About these data: all values are estimated by a machine-learned model of the named method and are neither calculated nor measured. Some random noise has been added.

This section concerns a layer of In (101) on a substrate of ZrO₂ (001) (tetragonal zirconia structure) with F at 0.43 monolayer coverage sandwiched between them (remark: this method failed a lab check: a work of adhesion's change between two substrates), whose work of adhesion (energy per area to part the interface into relaxed surfaces, leaving the impurity where the energy is lower) in ML-r²SCAN+rVV10 is 1.1 J/m2.
The value we adopt for the ML-r²SCAN+rVV10 interfacial work of separation (both surfaces relaxed, impurity retained by the one that binds it more strongly) of Ga (010) on Al₂O₃ (011̄2) (corundum structure) with 7.2 atoms/nm² of S where the two meet (remark: this method failed a lab check: a work of adhesion's change between two substrates) is 0.8 J/m2.
The ML-r²SCAN+rVV10 functional places the relaxed separation energy per unit area for the Au (001)-on-Si-terminated CoSi (111) (FeSi type) interface carrying 5.3 atoms of Mg per square nanometre (remark: this method has passed no lab check, and failed one on pairs that react) at 2.6 J/m2.
For an interface holding Cl at 9.8 atoms per nm² between Al₃Sc (111) and Zr-terminated ZrB₂ (0001) (aluminium diboride type) (remark: not checked against measurements), the ML-DFT (r2SCAN) relaxed film-substrate work of separation is 0.13 J/m2.
The predicted relaxed work of separation for a film of Ru (0001) on SrO (001) (rock salt type) with C impurities at 6.5e14 cm⁻² at the interface (remark: not checked against measurements), using ML-DFT (r2SCAN), is 1.27 J/m2.
The interfacial work of separation obtained with ML-DFT (r2SCAN) for the Pd (001)-on-Li₃PO₄ (010) (lithiophosphate type) interface carrying a sheet density of 1.4e15 C atoms per cm² (remark: not checked against measurements) is 0.1 J/m2.
Note on Al (111) in contact with SrF₂ (110) (fluorite type) across an interface containing a sheet density of 7.1e14 Cr atoms per cm² (remark: not checked against measurements): relaxed interfacial work of separation with ML-DFT (r2SCAN) is 0.3 J/m2.
If you need the relaxed work of separation (cost per unit area of detaching the film, with the impurity on the more favourable face) for the Pb (111)-on-Al-terminated Ti₂AlC (0001) (211 MAX type) interface carrying a sheet density of 8.3e14 O atoms per cm² (remark: this method has passed no lab check, and failed one on pairs that react), ML-r²SCAN+rVV10 gives 0.5 J/m2.
We report the ML-DFT (r2SCAN) relaxed work of separation (impurity left on the energetically preferred surface) for TiSi (001) (FeB type) coated with K (110), with F at a dose of 3.5e14 cm^-2 at the boundary (remark: not checked against measurements) as 0.9 J/m2.
The ML-DFT (r2SCAN) result for the work of adhesion (energy per area to part the interface into relaxed surfaces, leaving the impurity where the energy is lower) of the Ir (111)/ZrO₂ (1̄11) (baddeleyite structure) interface after the addition of 4.5 atoms of S per square nanometre (remark: not checked against measurements) is 0.1 J/m2.
Turning to HfSi (111) (FeB type) coated with Ag (001), with Cl at a dose of 8.3e14 cm^-2 at the boundary (remark: not checked against measurements), the ML-DFT (r2SCAN) relaxed work of separation amounts to 0.4 J/m2.
